Machine-learning estimates for possibly hypothetical materials (not first-principles results):

Compound  Symmetry  Theory  Result
orthorhombic Pt₂Co₃Zn  Cmmm, no. 65  ML-r2SCAN  plasma frequency 5.55 eV
cubic ReWTa₂  Fm3̄m, no. 225  ML-r2SCAN  plasma frequency 6.94 eV
hexagonal GaZnTi  P6̄m2, no. 187  ML-r2SCAN  plasma frequency 3.44 eV
tetragonal Sn₂Ga₂Ba  P4/nmm, no. 129  ML-r2SCAN  plasma frequency 5.29 eV
tetragonal PdRuTi₄  P4/mmm, no. 123  ML-r²SCAN, from the Fermi surface  mean plasma frequency 3.78 eV
tetragonal Ru₂VTa  P4/mmm, no. 123  ML-r2SCAN  plasma frequency 4.63 eV
ScRh2Ge  Cmcm  ML-r2SCAN  plasma frequency 3.70 eV
monoclinic Ti₄Te₅  C2/m, no. 12  ML-r²SCAN+rVV10  plasma frequency 1.37 eV
cubic Be₈Pd₇Fe  Fd3̄m, no. 227  ML-r2SCAN  plasma frequency 4.17 eV
orthorhombic Ga₈Co₃Y₃  Immm, no. 71  ML-r2SCAN  plasma frequency 2.44 eV
Zr5Rh4Ag  P4/mmm  ML-r2SCAN  plasma frequency 4.85 eV
tetragonal GaPt₄Ca₂Si₃  P4̄m2, no. 115  ML-r2SCAN  plasma frequency 4.82 eV
tetragonal ZnIrMg₂  P4/mmm, no. 123  ML-r2SCAN  plasma frequency 6.13 eV
orthorhombic Ag₆HfY  Pmm2, no. 25  ML-r2SCAN  plasma frequency 3.95 eV
Ga4Ta3Mn  P4/mmm  ML-r2SCAN  plasma frequency 4.16 eV
orthorhombic HfMn₂PBa  Cmcm, no. 63  ML-r2SCAN  plasma frequency 1.78 eV
orthorhombic Cu₁₁As₃  Amm2, no. 38  ML-r2SCAN  plasma frequency 4.02 eV
orthorhombic Pt₃NiSc₂Y₂Ba  Imma, no. 74  ML-r2SCAN  plasma frequency 2.75 eV
NiAs  P212121  ML-r2SCAN  plasma frequency 2.85 eV
tetragonal Mg₉NiZn₂  P4/mmm, no. 123  ML-r2SCAN  plasma frequency 6.39 eV
monoclinic MgSc₈SiAgRu  C2/m, no. 12  ML-r²SCAN, from the Fermi surface  mean plasma frequency 1.58 eV
triclinic Ag₄GaZn₂Al₄Nd  P1̄, no. 2  ML-r2SCAN  plasma frequency 4.66 eV
Mg5AgCa  C2/c  ML-r2SCAN  plasma frequency 4.74 eV
rhombohedral HfGd₂SBr₅  R3̄m, no. 166  ML-r²SCAN+rVV10  plasma frequency 1.17 eV